Estimates for ideal, clean interfaces

Compound & Method & Remark & W_sep [J/m2] \\
\hline
Pm-3m ZrRu(100) on Fm-3m Al(110) & ML-estimated r2SCAN+rVV10 & - & 4.66 \\
PbF2(110) with a CuAl(001) overlayer & ML-estimated r2SCAN+rVV10 & this method failed a lab check: work of separation & 1.03 \\
Cd(0001)–Li3PO4(010) interface & ML-estimated r2SCAN+rVV10 & this method failed a lab check: a work of adhesion's change between two substrates & 0.37 \\
TeO3(01-12) with a Cs(110) overlayer & ML-estimated r2SCAN+rVV10 & this method failed a lab check: work of separation & 2.55 \\
SrMg2As2(0001) with a ZrSe2(0001) overlayer & ML-estimated r2SCAN+rVV10 & - & 0.5 \\
ZnSiAs2(101) with a ScPd3(110) overlayer & ML-estimated r2SCAN+rVV10 & this method failed a lab check: work of separation & 2.1 \\
P21/c Co2Al9(001) on Pm-3m NbO(100) & ML-estimated r2SCAN+rVV10 & - & 3.55 \\
Pd(001)–CaCO3(10−14) interface & ML-estimated r2SCAN+rVV10 & this method failed a lab check: a work of adhesion's change between two substrates & 0.77 \\